Compound; Space group; Functional; Bulk modulus B [GPa]
KRbCa2I6; I4/mcm, No. 140; ML-r2SCAN meta-GGA; 15.3
Li3Cd2Si2AgSe8; Pmn2_1, No. 31; ML-r2SCAN+rVV10; 40.2